Machine-learning estimates for real and hypothetical materials (not calculations):

ML-r2SCAN meta-GGA run on rhombohedral YCNi2Ge2 [#166] finished: highest plasma frequency = 4.47 eV
ML-r2SCAN meta-GGA run on SrRu2Pd2Ga [P4/mmm] finished: highest plasma frequency = 4.46 eV
ML-r2SCAN meta-GGA run on orthorhombic NbCoAu [#63] finished: highest plasma frequency = 3.54 eV
ML-r2SCAN meta-GGA run on hexagonal MnPtLi3 [#194] finished: highest plasma frequency = 4.58 eV